Surrogate-model predictions

According to surrogate HSE06, the complex formed by Cu at the Zr position and In at the Zr position in m-ZrO2 has a binding energy (positive if they attract) (Cu_Zr(-2) + In_Zr(-1) → Cu_Zr–In_Zr(-3)) of -0.1 eV.
At the ML-predicted HSE06 level, the complex formed by Fe at the Si position and Ti at the C position in β-SiC shows a binding energy (positive if they attract) (between neutral defects) of 0.58 eV.
According to ML-estimated HSE06, the complex formed by a Cl interstitial and a native O interstitial in rutile GeO2 (P4_2/mnm, #136) has a binding energy (positive if they attract) (Cl_i(+1) + O_i(0) → Cl_i–O_i(+1)) of 0.57 eV.
At the surrogate r2SCAN level, C diffusing interstitially in gallium antimonide GaSb (-2 charge state) shows a migration barrier of 0.88 eV.